- Sb25Ge14S61 glass: an ML model of a learned potential density 3.48 g/cm³